Output of a DFT surrogate for known or invented materials (not calculations):

[ML-DFT-r2SCAN] Dy2O2Se [P-3m1, trigonal]: F_vib(298 K) = 6 meV/atom
[ML-DFT-r2SCAN] MnAl7Cu28Au39 intermetallic [R-3m, rhombohedral]: V/N = 15.2 Å³ per atom
[ML-DFT-r2SCAN] SrSc7Ga4Si7Ru8 [R-3, rhombohedral]: T_vis of a 10 nm film = 23.6 %
[ML-r²SCAN+rVV10 with HSE06 band edges] P4/nmm Ba2OTe(001) on R-3 MgTiO3(01-12): conduction band discontinuity ΔE_c (positive if higher in Ba2OTe) = -0.14 eV
[ML-r²SCAN+rVV10] YF4 [C2/m]: electron DOS effective mass = 17.1 mₑ
[ML-DFT-r2SCAN] NiPd4ZnGa2 intermetallic [P4/mmm, tetragonal]: solar-weighted absorptance of an optically thick sample = 36.1 %
[ML-DFT-r2SCAN] copper gold fluoride CuAuF [Pmn2_1, orthorhombic]: constant-volume specific heat capacity at 298 K = 0.250 J/g·K
[ML-DFT-r2SCAN] Mn3Fe9Co intermetallic [Pm, monoclinic]: smallest eigenvalue of the unscreened plasma frequency tensor = 3.96 eV